{"formula": "Ag(111)/La2SiO5(−101) stack", "xc": "ML-r²SCAN+rVV10 with HSE06 band edges", "barrier height Φ_Bn [eV]": 2.97}
{"formula": "AcIF2", "sg": "P-3m1", "case": "Al on Ac's site", "xc": "an ML model of the study of a defect (r²SCAN+rVV10, against HSE06's band edges)", "remark": "further charges may be stable", "ΔH_f of the defect at E_F = E_VBM + E_g/2 in its most favorable growth limit [eV]": 2.70}